# Approximate values from a learned model for materials that may not exist (not first-principles results)

| Crystal | Theory | Remark | Result |
|---|---|---|---|
| TiO2 (112) (I41/amd)/tetragonal BaSrTi2O6 (110) [perovskite (100)] interface | ML-r2SCAN+rVV10 | this method failed a lab check | work of separation 1.53 J/m^2 |
| amorphous Bi54Lu39Si7 oxide | ML-r2SCAN+rVV10 | a learned potential made the glass | formation energy -2.39 eV per atom |
| GaN/Zn0.9375Mg0.0625O heterostructure (substrate: ZnO(0001)) | ML-HSE06 with spin–orbit coupling | this method failed a lab check | CBO (second layer relative to the first layer) -0.23 eV |
| a-Ge29Se60Te11 | ML-r2SCAN+rVV10 | a learned potential made the glass | formation energy -0.15 eV per atom |